{"compound": "Al0.8125In0.1875N/In0.25Al0.3125Ga0.4375N heterostructure, coherently strained to (0001)-oriented GaN", "method": "ML-HSE06+SOC", "remark": "this method failed a lab check", "valence band lineup (In0.1875Al0.8125N measured from In0.25Al0.3125Ga0.4375N) [eV]": -0.35}
{"compound": "Ge0.15625Si0.84375/AlSb0.125As0.875 heterostructure, coherently strained to (001)-oriented GaAs", "method": "ML-HSE06+SOC", "remark": "this method failed a lab check", "valence band lineup (Si0.84375Ge0.15625 measured from AlAs0.875Sb0.125) [eV]": 0.28}
{"compound": "Cd0.3125Zn0.6875Se/HgTe0.4375S0.5625 heterostructure, coherently strained to (001)-oriented Zn0.5625Cd0.4375Se0.75Te0.25", "method": "ML-HSE06+SOC", "remark": "this method failed a lab check", "valence band lineup (Zn0.6875Cd0.3125Se measured from HgS0.5625Te0.4375) [eV]": -0.68}
{"compound": "In0.625Al0.1875Ga0.1875As/In0.625Al0.375As0.5Sb0.5 heterostructure, coherently strained to (001)-oriented InAs0.25P0.75", "method": "ML-HSE06+SOC", "remark": "this method failed a lab check", "valence band lineup (In0.625Al0.1875Ga0.1875As measured from In0.625Al0.375As0.5Sb0.5) [eV]": -0.50}
{"compound": "Ga0.5625In0.4375As/Al0.0625Ga0.9375As0.5625Sb0.4375 heterostructure, coherently strained to (001)-oriented InP", "method": "ML-HSE06+SOC", "remark": "this method failed a lab check", "valence band lineup (In0.4375Ga0.5625As measured from Al0.0625Ga0.9375As0.5625Sb0.4375) [eV]": -0.31}
{"compound": "In0.125Al0.125Ga0.75P/In0.6875Al0.3125As0.5P0.5 heterostructure, coherently strained to (110)-oriented GaP", "method": "ML-HSE06+SOC", "remark": "this method failed a lab check", "valence band lineup (In0.125Al0.125Ga0.75P measured from In0.6875Al0.3125As0.5P0.5) [eV]": -0.58}
{"compound": "Ga0.5625Al0.4375Sb/In0.4375Al0.4375Ga0.125As0.3125P0.6875 heterostructure, coherently strained to (001)-oriented InAs0.5625Sb0.4375", "method": "ML-HSE06+SOC", "remark": "this method failed a lab check", "valence band lineup (Al0.4375Ga0.5625Sb measured from In0.4375Al0.4375Ga0.125As0.3125P0.6875) [eV]": 0.44}
{"compound": "Ga0.125In0.875As/In0.6875Al0.3125As0.75Sb0.25 heterostructure, coherently strained to (001)-oriented GaSb", "method": "ML-HSE06+SOC", "remark": "this method failed a lab check", "valence band lineup (In0.875Ga0.125As measured from In0.6875Al0.3125As0.75Sb0.25) [eV]": -0.06}
{"compound": "Si/Si0.78125Ge0.1875Sn0.03125 heterostructure, coherently strained to (110)-oriented Ge0.9375Sn0.0625", "method": "ML-HSE06+SOC", "remark": "this method failed a lab check", "valence band lineup (Si measured from Si0.78125Ge0.1875Sn0.03125) [eV]": -0.13}
{"compound": "Si0.90625Sn0.09375/GaAs on Ge(001)", "method": "ML-HSE06+SOC", "remark": "this method failed a lab check", "valence band lineup (Si0.90625Sn0.09375 measured from GaAs) [eV]": 0.06}
{"compound": "In0.1875Al0.25Ga0.5625As/Si0.75Ge0.25 on In0.5Al0.5As(001)", "method": "ML-HSE06+SOC", "remark": "this method failed a lab check", "valence band lineup (In0.1875Al0.25Ga0.5625As measured from Si0.75Ge0.25) [eV]": -0.25}
{"compound": "Ga0.6875In0.3125As/MgSe heterostructure, coherently strained to (001)-oriented Zn0.25Cd0.75Se", "method": "ML-HSE06+SOC", "remark": "this method failed a lab check", "valence band lineup (In0.3125Ga0.6875As measured from MgSe) [eV]": 1.87}
{"compound": "InAs/Zn0.9375Hg0.0625Se heterostructure, coherently strained to (110)-oriented GaSb", "method": "ML-HSE06+SOC", "remark": "this method failed a lab check", "valence band lineup (InAs measured from Hg0.0625Zn0.9375Se) [eV]": 0.54}
{"compound": "In0.125Ga0.875As0.6875P0.3125/In0.75Al0.125Ga0.125As0.3125P0.6875 heterostructure, coherently strained to (001)-oriented GaAs0.125Sb0.875", "method": "ML-HSE06+SOC", "remark": "this method failed a lab check", "valence band lineup (In0.125Ga0.875As0.6875P0.3125 measured from In0.75Al0.125Ga0.125As0.3125P0.6875) [eV]": 0.37}
{"compound": "Ga0.875Al0.125As/GaP heterostructure, coherently strained to (001)-oriented InP", "method": "ML-HSE06+SOC", "remark": "this method failed a lab check", "valence band lineup (Al0.125Ga0.875As measured from GaP) [eV]": 0.14}
{"compound": "Ga0.6875Al0.3125As/In0.25Al0.5625Ga0.1875P heterostructure, coherently strained to (001)-oriented GaAs", "method": "ML-HSE06+SOC", "remark": "this method failed a lab check", "valence band lineup (Al0.3125Ga0.6875As measured from In0.25Al0.5625Ga0.1875P) [eV]": 0.56}
{"compound": "In0.1875Ga0.8125As0.1875Sb0.8125/Al0.8125Ga0.1875As0.1875P0.8125 on GaAs(001)", "method": "ML-HSE06+SOC", "remark": "this method failed a lab check", "valence band lineup (In0.1875Ga0.8125As0.1875Sb0.8125 measured from Al0.8125Ga0.1875As0.1875P0.8125) [eV]": 1.75}
{"compound": "AlSb0.0625As0.9375/Al0.25In0.75P heterostructure, coherently strained to (001)-oriented GaAs0.8125Sb0.1875", "method": "ML-HSE06+SOC", "remark": "this method failed a lab check", "valence band lineup (AlAs0.9375Sb0.0625 measured from In0.75Al0.25P) [eV]": 0.18}
{"compound": "Al0.0625Ga0.9375P/In0.1875Al0.8125As0.3125P0.6875 on GaAs0.25P0.75(001)", "method": "ML-HSE06+SOC", "remark": "this method failed a lab check", "valence band lineup (Al0.0625Ga0.9375P measured from In0.1875Al0.8125As0.3125P0.6875) [eV]": 0.16}
{"compound": "Al0.125In0.875P/MgSe0.1875S0.8125 heterostructure, coherently strained to (001)-oriented Zn0.5625Mg0.4375Se", "method": "ML-HSE06+SOC", "remark": "this method failed a lab check", "valence band lineup (In0.875Al0.125P measured from MgS0.8125Se0.1875) [eV]": 1.74}
{"compound": "Al0.625In0.375Sb/Al0.5Ga0.5As0.375Sb0.625 heterostructure, coherently strained to (001)-oriented GaSb", "method": "ML-HSE06+SOC", "remark": "this method failed a lab check", "valence band lineup (In0.375Al0.625Sb measured from Al0.5Ga0.5As0.375Sb0.625) [eV]": 0.16}
{"compound": "InSb0.125As0.875/In0.8125Ga0.1875As0.4375Sb0.5625 heterostructure, coherently strained to (001)-oriented InAs", "method": "ML-HSE06+SOC", "remark": "this method failed a lab check", "valence band lineup (InAs0.875Sb0.125 measured from In0.8125Ga0.1875As0.4375Sb0.5625) [eV]": -0.36}
{"compound": "GaSb/In0.5Ga0.5As0.25P0.3125Sb0.4375 heterostructure, coherently strained to (001)-oriented InAs", "method": "ML-HSE06+SOC", "remark": "this method failed a lab check", "valence band lineup (GaSb measured from In0.5Ga0.5As0.25P0.3125Sb0.4375) [eV]": 0.30}
{"compound": "InP/Ga0.625Al0.375As heterostructure, coherently strained to (110)-oriented In0.3125Al0.6875P", "method": "ML-HSE06+SOC", "remark": "this method failed a lab check", "valence band lineup (InP measured from Al0.375Ga0.625As) [eV]": -0.02}
{"compound": "GaP0.5625As0.4375/GaSb0.25P0.75 heterostructure, coherently strained to (110)-oriented GaAs", "method": "ML-HSE06+SOC", "remark": "this method failed a lab check", "valence band lineup (GaAs0.4375P0.5625 measured from GaP0.75Sb0.25) [eV]": -0.24}
{"compound": "Ge0.78125Si0.21875/Al0.625In0.375Sb heterostructure, coherently strained to (001)-oriented GaSb", "method": "ML-HSE06+SOC", "remark": "this method failed a lab check", "valence band lineup (Si0.21875Ge0.78125 measured from In0.375Al0.625Sb) [eV]": 0.23}
{"compound": "GaP0.4375As0.5625/AlP0.25As0.75 heterostructure, coherently strained to (110)-oriented GaAs", "method": "ML-HSE06+SOC", "remark": "this method failed a lab check", "valence band lineup (GaAs0.5625P0.4375 measured from AlAs0.75P0.25) [eV]": 0.53}
{"compound": "Ga0.5Al0.5N/Ga0.8125In0.1875N heterostructure, coherently strained to (10−10)-oriented GaN", "method": "ML-HSE06+SOC", "remark": "this method failed a lab check", "valence band lineup (Al0.5Ga0.5N measured from In0.1875Ga0.8125N) [eV]": -0.48}
{"compound": "In0.3125Ga0.6875As0.75Sb0.25/ZnTe0.3125Se0.6875 heterostructure, coherently strained to (110)-oriented GaAs", "method": "ML-HSE06+SOC", "remark": "this method failed a lab check", "valence band lineup (In0.3125Ga0.6875As0.75Sb0.25 measured from ZnSe0.6875Te0.3125) [eV]": 0.92}
{"compound": "In0.375Al0.625As0.4375Sb0.5625/In0.625Al0.375As0.875P0.125 heterostructure, coherently strained to (001)-oriented In0.6875Ga0.3125As", "method": "ML-HSE06+SOC", "remark": "this method failed a lab check", "valence band lineup (In0.375Al0.625As0.4375Sb0.5625 measured from In0.625Al0.375As0.875P0.125) [eV]": 0.51}
{"compound": "In0.3125Al0.125Ga0.5625P0.4375Sb0.5625/In0.25Ga0.75As0.25P0.25Sb0.5 on InP(001)", "method": "ML-HSE06+SOC", "remark": "this method failed a lab check", "valence band lineup (In0.3125Al0.125Ga0.5625P0.4375Sb0.5625 measured from In0.25Ga0.75As0.25P0.25Sb0.5) [eV]": -0.04}
{"compound": "Al0.1875In0.8125As/Al0.1875Ga0.8125As0.375P0.625 heterostructure, coherently strained to (001)-oriented GaAs", "method": "ML-HSE06+SOC", "remark": "this method failed a lab check", "valence band lineup (In0.8125Al0.1875As measured from Al0.1875Ga0.8125As0.375P0.625) [eV]": 0.45}